Estimated by a model fitted to DFT

According to surrogate HSE06, interstitial Fe next to the B_In substitutional defect in In0.5Ga0.5As, with In and Ga in alternate (001) planes (the real alloy is mostly random) has a binding energy with pair and constituents neutral of 0.16 eV.

At the ML-HSE06 level, vacancy-assisted Cd on In sites (with V_In) in the -4 charge state in zinc-blende InP shows an energy barrier for diffusion (excluding formation) of 1.87 eV.